Neither calculated nor measured, every value below is a machine-learned model's estimate of what the named method would find. Some random noise has been added.

When Sn occupying one Si site at the interface that Si(111) forms with IrGe (remark: an idealized interface) is treated with ML-r2SCAN, the segregation energy is about 0.4 eV.
As for the Hf2Cu/Si(001) interface with substitutional B (remark: an idealized interface), the energy of segregation (dopant at the optimal interface site minus dopant in the semiconductor) with ML-r2SCAN comes out at -2.0 eV.
For a single Pt interstitial at the boundary between Si(110) and a film of Er3Si5 (AlB2 type with ordered vacancies) (remark: an idealized interface), ML-r2SCAN gives the segregation energy as -3.8 eV.
For the interfacial segregation energy for an extra N atom between lattice sites where TaPt2 meets Si(001) (remark: an idealized interface), the ML-r2SCAN value is -2.3 eV.
Next is interstitial Co at the boundary between SiGe(001) and a film of amorphous SiO1.22N0.52 (remark: an idealized interface; a learned potential made the glass), where ML-r2SCAN puts the interfacial dopant segregation energy at about -0.2 eV.
As for Al at a site normally held by Ge where La meets Ge(110) (remark: an idealized interface), the solute segregation energy (energy with the dopant at its preferred interface site less that with it in the semiconductor) with ML-r2SCAN comes out at -0.49 eV.
The predicted segregation energy per atom (most stable interface position minus a position inside the semiconductor) for the Mo_i defect at an interface site in the HfGe/Si(001) stack (remark: an idealized interface), using ML-r2SCAN, is about -4.0 eV.
For substitutional Sb on the Ge site at the buried interface of LaSi2-covered Ge(001) (remark: an idealized interface), ML-r2SCAN gives the interface segregation energy (referenced to the dopant inside the semiconductor, negative if the best interface site attracts it) as -1.5 eV.
